These calculated values have been blurred a little, so none is exact

approximate HSE06 hybrid DFT gives a vacancy on the C sublattice next to B on the C site in 4H-SiC (remark: at or just beyond a band edge in HSE06) an E(−/2−) - E_VBM of 3.6 eV.
approximate HSE06 hybrid DFT predicts that Sc on the Zr site next to La on the Zr site in monoclinic ZrO2 [#14] (remark: the host may rearrange around La_Zr–Sc_Zr(+1); a lower state of La_Zr–Sc_Zr(+1) may be missing; the host may rearrange around La_Zr–Sc_Zr(0)) has an E(+/0) - E_VBM of 0.56 eV.
approximate HSE06 hybrid DFT gives C on the O site next to Be on the Ga site in β-Ga2O3 (remark: Be_Ga–C_O(+5) has rearranged away from the named sites; Be_Ga–C_O(+5) may not be converged) an E(5+/3+) - E_VBM of 1.87 eV.
approximate HSE06 hybrid DFT predicts that a vacancy on the Al sublattice next to Mg on the Al site in AlN (remark: Mg_Al–v_Al can rearrange into a lower defect) has an E(0/−) - E_VBM of 1.75 eV.
approximate HSE06 hybrid DFT gives N on the O site next to Ca on the Y site in cubic Y2O3 an E(−/2−) - E_VBM of 3.5 eV.
approximate HSE06 hybrid DFT gives H in an interstitial position next to Ta on the Hf site in ordered Hf0.5Zr0.5O2 [#7] (chemically ordered alloy) an E(0/−) - E_VBM of 4.47 eV.
approximate HSE06 hybrid DFT predicts that Si on As's site next to interstitial H in cubic BAs [F-43m] has an E(0/2−) - E_VBM of 1.82 eV.
approximate HSE06 hybrid DFT predicts that a vacancy on the Ga sublattice next to Si on the Ga site in GaAs has an E(−/2−) - E_VBM of 0.59 eV.